# Approximate values from a learned model for possibly hypothetical materials

Cu$_2$RbS$_3$ [P2$_1$/c, #14]; ML-r2SCAN; shear modulus μ: 10 GPa
Ni$_2$GeRe$_2$TeO$_{14}$ [P$\bar{3}$1c, #163]; ML-r2SCAN+U; shear modulus μ: 41 GPa
PdTaTiHf [P4mm, #99]; ML-r2SCAN; shear modulus μ: 52 GPa
GaCsSe$_2$ [R$\bar{3}$m, #166]; ML-r2SCAN+rVV10; shear modulus μ: 9 GPa
Cu$_2$NbTaS$_4$ [Fmmm, #69]; ML-r2SCAN; shear modulus μ: 54 GPa
Sc$_4$Ge$_3$ [R$\bar{3}$m, #166]; ML-r2SCAN; shear modulus μ: 47 GPa
Sr2PbTeO6 [C2/m]; ML-r2SCAN+rVV10; shear modulus μ: 37 GPa
KRbO [F$\bar{4}$3m, #216]; ML-r2SCAN+rVV10; shear modulus μ: 11 GPa